Approximate values: calculated results with some random noise added.

Method: approximate r2SCAN; property: upper bound on the migration barrier (within the (0 0 1) plane); structure: interstitial Co (Coᵢ) diffusion in β-gallium oxide (C2/m, charge state +1, unpaired electrons: 2); value: 1.6 eV.
What does approximate HSE06 give for the transition level above valence band (+2/+1) of In at the Ga position paired with a N monovacancy in wurtzite gallium nitride (P6₃mc)? 0.1 eV.
Approximate HSE06 predicts the binding energy (positive if they attract) (Fermi level at the host's own trapped hole's level) for Hf at the In position paired with Zn at the In position in cubic indium oxide (remark: the host may rearrange around Zn_In(+1)) to be -0.11 eV.
For the hole barrier from the lower sheet into the upper of BiTeCl/SnS₂ bilayer (remark: this method failed a lab check: barrier for holes), approximate r2SCAN+rVV10 with HSE06 band edges yields -0.8 eV.
Within the approximate HSE06 with spin–orbit coupling approximation, the hole barrier from the first layer into the second for the Ga₀.₂₅Al₀.₇₅As–GaP₀.₅As₀.₅ heterointerface on a (001) GaAs substrate takes the value -0.22 eV.
According to approximate r2SCAN, the segregation energy at the deepest site for Mo with P in solid solution (600 K) equals about -2.57 eV.
This section concerns the In–vacancy pair moving on the Ta sublattice in bcc tantalum (Im3̄m), whose activation energy of diffusion in approximate r2SCAN is about 3.6 eV.
The entry for orthorhombic SrSnO₃(001)/orthorhombic BaZnF₄(010) records the approximate r2SCAN+rVV10 with HSE06 band edges conduction offset (film less substrate) as -1.81 eV.
Property: segregation energy (from the interior of Si); system: B in place of Si at the interface of GaP on Si(001) (1.69×10¹⁴ per cm²); approximate HSE06 value: about -0.3 eV.
For cubic CeO₂(110) with a cubic SrPd₂(110) overlayer (remark: this method failed a lab check: work of separation), approximate r2SCAN+rVV10 gives the work of separation as 1.8 J/m².
Density functional theory with approximate r2SCAN puts the lowest energy found relative to the nearest pair (charge -1, 3.85 Å apart) for substitutional C paired with substitutional Ga in diamond cubic silicon at 0.47 eV.
In approximate r2SCAN+rVV10 with HSE06 band edges, the conduction offset (film less substrate) associated with R-3m KSmS2(10-11) on R-3c CaCO3(10-14) (remark: 4f levels left out) is about -2.02 eV.
Checked the approximate r2SCAN segregation energy at the deepest site for Pt with Si in solid solution (450 K) and got -1.7 eV.
